At the ML-r2SCAN+rVV10 level, SnMgAg2Se2S2 (Pc) shows a shear modulus of 12.5 GPa.
According to ML-r2SCAN meta-GGA, Ag3Li2Ge3P6 (I-43m) has a mean linear thermal expansion at 300 K of 12.6 ppm/K.